These calculated values have been blurred a little, so none is exact

According to approximate r2SCAN, interstitial Zn diffusion in SrTiO3 (I4/mcm) (tetragonal, charge +2) has a kinetic barrier to long-range diffusion (in all three dimensions) of 0.55 eV. At the approximate r2SCAN level, interstitial oxygen diffusion in C (Fd-3m) (diamond-cubic, charge 0) shows a diffusion barrier (in all three dimensions) of 2.98 eV. According to approximate r2SCAN, the interstitial Au atom with charge -1 in rock-salt MgO has a migration energy (in all three dimensions) of 0.96 eV. At the approximate r2SCAN level, mobile interstitial Ti, q = +2 in GaAs (F-43m) (zinc-blende, unpaired electrons: 2) shows a migration barrier (in all three dimensions) of 2.08 eV. At the approximate HSE06 level, the C interstitial in the -2 charge state in LaAlO3 (R-3c) (rhombohedral) shows an energy barrier for diffusion (excluding formation) (in all three dimensions) of 2.51 eV. At the approximate HSE06 level, B migration by the interstitial mechanism in SiC (F-43m) (3C, charge +1) (remark: The lowest form's or the saddle's largest moves, in the smaller cell and then in HSE06, add up to over 0.8 Å, so HSE06's value is less sure) shows a long-range migration barrier (in all three dimensions) of 1.05 eV. At the approximate r2SCAN level, Nb migration by the vacancy mechanism in Ir (Fm-3m) (fcc, on Ir's site, paired with a vacancy of Ir) shows a kinetic barrier to long-range diffusion (in all three dimensions) of 2.75 eV. According to approximate r2SCAN, P migration by the interstitial mechanism in ZnTe (F-43m) (zinc-blende, charge -1) (remark: The final single points moved r2SCAN's barrier by -0.15 eV, so it depends on the k-points, or on which electronic state a run finds) has a hopping barrier for long-range diffusion (at least along [1 0 -1]) of 0.59 eV. At the approximate r2SCAN level, Cu on interstitial sites, q = 0 in bulk hexagonal BN (unpaired electrons: 1) shows a migration enthalpy (within the (0 0 1) plane) of 0.77 eV. According to approximate r2SCAN, O_int in the 0 charge state in Si3N4 (P63/m) (β-phase) has a migration enthalpy (along [0 0 1]) of 1.28 eV. According to approximate HSE06, interstitial Br in the -1 charge state in quartz-type GeO2 has a migration energy (along [0 0 1]) of 0.52 eV. At the approximate r2SCAN level, Nb-site Ge with an adjacent Nb vacancy in Nb (Im-3m) (bcc) shows an activation energy for migration (in all three dimensions) of 0.86 eV.